* Au (001)–TiO2-terminated BaTiO3 (001) interface: ML-r²SCAN+rVV10 (remark: this method failed a lab check) work of separation 1.0 J/m2
* Tm2GeTe4 [C2/m], T = 300 K: ML-r²SCAN+rVV10 κ_lat without phonon-isotope scattering 0.9 W m-1 K-1
* Zn (0001)–Ta3N5 (110) interface: ML-r²SCAN+rVV10 with HSE06 band edges n-type barrier height 0.3 eV
* amorphous Se54La21Ta19Ti6 oxynitride with 31% N: ML-HSE06 (remark: a learned potential made the glass) predicted electronic gap counting tail states 3.3 eV
* Zn5CoTi6 [P6_3mc]: ML-r2SCAN modulus of rigidity 55 GPa
* Bi2TeSe2 [C2/m], at 300 K: ML-r²SCAN+rVV10 κ_lat without phonon-isotope scattering 1.2 W m-1 K-1
* GaAs0.375Sb0.625/In0.875Al0.125As0.25P0.75, strained to InSb (110): ML-HSE06 + spin-orbit coupling (remark: this method failed a lab check) CBO (second layer − the first layer) 0.1 eV
* PbPd2Cu2 [P4/mbm], (2 1 0)-oriented surface: ML-RPBE RPBE ΔE_ads(*S) -1.0 eV
* Rh4LaGe6 [I-42m], neutral Vac_Rh defect, under rhodium-rich conditions: ML-r2SCAN formation enthalpy 2.3 eV
* Ba0.5Pb0.5HfO3/Sr0.5Pb0.5Hf0.75Sn0.25O3, strained to PbSnO3 (001): an ML model of a dielectric-dependent hybrid + spin-orbit coupling (remark: this method failed a lab check) VBO (first layer − the second layer) -0.2 eV
* glassy silicon magnesium oxynitride (Si0.76Mg0.24O0.704N0.704): ML-r2SCAN (remark: a learned potential made the glass) static dielectric constant 8
* Hf7KSrO16 [P1]: ML-PBE0 predicted band gap 2.7 eV
* Mn2CoLi3O6 [C2]: ML-PBEsol+U high-frequency relative permittivity 6.0
* MgSr2SO6 [I4/m], Mn_Sr defect: ML-r²SCAN with HSE06 band edges (remark: further charges may be stable) charge-state transition level (0/-) referenced to the VBM 4.7 eV
* Ca3AsN [P63/mmc]: ML-r2SCAN effective mass of holes 0.3 m0
* Bi2Ca2Sr2Se [I4/mmm], (1 1 4)-oriented surface: ML-r2SCAN γ_surf 0.6 J/m2